Estimates for ideal, clean interfaces

Formula, Method, Remark, Work of separation [J/m²]
F4̄3m ZnS (110) covered by Im3̄m W (100), estimated r2SCAN+rVV10, this method failed a lab check: work of separation, 2.46
Fm3̄m CeO₂ (110) covered by Im3̄m V (100), estimated r2SCAN+rVV10, this method failed a lab check: work of separation, 2.95